Machine-learning estimates, not calculations

surrogate r2SCAN+rVV10 predicts that a NaInS<sub>2</sub>(10-14)/InGaAs<sub>2</sub>(100) [zincblende (110)] junction has a work of separation per unit area of 0.61 J/m2. surrogate r2SCAN+rVV10 predicts that a Nb(111)/LaRh(001) junction has a work of separation per unit area of 3.08 J/m2. surrogate r2SCAN+rVV10 gives an In(001)/LaPb<sub>3</sub>(100) junction a work of separation per unit area of 1.3 J/m2. surrogate r2SCAN+rVV10 predicts that Zn(0001) on a Ca-ended CaTiO<sub>3</sub>(010) substrate (remark: this method failed a lab check: a work of adhesion's change between two substrates) has an interface separation energy of 0.75 J/m2. surrogate r2SCAN+rVV10 gives a TeO<sub>3</sub>(01-12)/ScAlO<sub>3</sub>(001) junction a work of separation per unit area of 2.76 J/m2. surrogate r2SCAN+rVV10 predicts that Pt(001) on a Ta-ended Ta<sub>2</sub>AlC(0001) substrate (remark: this method has passed no lab check, and failed one on pairs that react) has an interface separation energy of 6.72 J/m2. surrogate r2SCAN+rVV10 gives a BaAu<sub>2</sub>P<sub>4</sub>(001)/Mg<sub>2</sub>Si(110) junction a work of separation per unit area of 1.57 J/m2. surrogate r2SCAN+rVV10 predicts that a MoP(10-11)/SrO(100) junction (remark: this method failed a lab check: work of separation) has a work of separation per unit area of 1.01 J/m2. surrogate r2SCAN+rVV10 gives In(101) on a Ta-ended Ta<sub>2</sub>AlC(0001) substrate (remark: this method has passed no lab check, and failed one on pairs that react) an interface separation energy of 3.12 J/m2. surrogate r2SCAN+rVV10 gives I4/m Hf5Te4(110) on Fm-3m Pt(110) a work of separation per unit area of 3.21 J/m2. surrogate r2SCAN+rVV10 gives a CuGaO<sub>2</sub>(11-20)/Li<sub>2</sub>PdO<sub>2</sub>(011) junction a work of separation per unit area of 1.52 J/m2. surrogate r2SCAN+rVV10 predicts that I41/amd LuPO4(100) on Cmc21 Ag2GeS3(010) has a work of separation per unit area of 0.34 J/m2. surrogate r2SCAN+rVV10 gives a Mo<sub>3</sub>B<sub>2</sub>(201)/NiAs(10-10) junction a work of separation per unit area of 2.64 J/m2. surrogate r2SCAN+rVV10 predicts that a Co<sub>2</sub>Si(001)/V(111) junction has a work of separation per unit area of 5.63 J/m2. surrogate r2SCAN+rVV10 gives a RhSi(100)/OsSb<sub>2</sub>(101) junction (remark: this method failed a lab check: work of separation) a work of separation per unit area of 2.35 J/m2. surrogate r2SCAN+rVV10 gives P-421c Pd4S(110) on P63/mmc SrCuAs(0001) (remark: this method failed a lab check: work of separation) a work of separation per unit area of 2.36 J/m2. surrogate r2SCAN+rVV10 gives an Y<sub>5</sub>Si<sub>3</sub>(0001)/Li<sub>3</sub>P(10-10) junction (remark: this method failed a lab check: work of separation) a work of separation per unit area of 1.4 J/m2. surrogate r2SCAN+rVV10 gives I-42d CuGaS2(110) on Fm-3m Rb2S(110) a work of separation per unit area of 0.85 J/m2. surrogate r2SCAN+rVV10 predicts that a NbP(001)/NbO(100) junction has a work of separation per unit area of 3.88 J/m2. surrogate r2SCAN+rVV10 gives a NiSb(0001)/YCuO<sub>2</sub>(10-10) junction (remark: this method failed a lab check: work of separation) a work of separation per unit area of 1.66 J/m2. surrogate r2SCAN+rVV10 predicts that a Cu<sub>2</sub>WS<sub>4</sub>(001)/Ag<sub>2</sub>O<sub>3</sub>(010) junction has a work of separation per unit area of 0.85 J/m2. surrogate r2SCAN+rVV10 gives P213 RhSi(100) on Fm-3m LaBi(100) a work of separation per unit area of 1.97 J/m2. surrogate r2SCAN+rVV10 gives a ThN(100)/LaPd<sub>3</sub>(100) junction a work of separation per unit area of 3.01 J/m2. surrogate r2SCAN+rVV10 gives a NdGa<sub>2</sub>(10-12)/SnO(001) junction (remark: this method failed a lab check: work of separation) a work of separation per unit area of 0.95 J/m2. surrogate r2SCAN+rVV10 gives a ZnSiN<sub>2</sub>(010)/Ba<sub>4</sub>As<sub>2</sub>O(001) junction a work of separation per unit area of 1.55 J/m2. surrogate r2SCAN+rVV10 predicts that a Li<sub>3</sub>Sb(100)/Y<sub>2</sub>Ge<sub>2</sub>O<sub>7</sub>(001) junction has a work of separation per unit area of 1.51 J/m2. surrogate r2SCAN+rVV10 predicts that an Y<sub>2</sub>C(0001)/LaRh<sub>2</sub>(111) junction has a work of separation per unit area of 2 J/m2. surrogate r2SCAN+rVV10 predicts that an Ag(100)/Sc<sub>5</sub>Si<sub>3</sub>(0001) junction has a work of separation per unit area of 2.3 J/m2. surrogate r2SCAN+rVV10 predicts that a Li<sub>2</sub>S(110)/Ga<sub>2</sub>AsP(100) [zincblende (110)] junction has a work of separation per unit area of 1.3 J/m2. surrogate r2SCAN+rVV10 gives a ScNi<sub>2</sub>(111)/Pa(110) junction a work of separation per unit area of 4.42 J/m2. surrogate r2SCAN+rVV10 gives P4/nmm Ba2OTe(001) on P63/mmc MoS2(0001) a work of separation per unit area of 0.36 J/m2. surrogate r2SCAN+rVV10 gives Pt<sub>3</sub>Sn(111) on a PbWO<sub>4</sub>(001) substrate (remark: this method failed a lab check: a work of adhesion's change between two substrates) an interface separation energy of 0.71 J/m2.